Output of a DFT surrogate for known or invented materials (not first-principles results).

According to ML-r²SCAN, the (101) CoRhAs surface in Pnma has a WF of 4.69 eV.
According to ML-r2SCAN+rVV10, a single V ↔ S site swap in Ag$_{3}$VS$_{4}$ in Pmn2$_{1}$ (charge: 0) has a formation energy of a pair of neighbouring anti-site defects of 4.66 eV.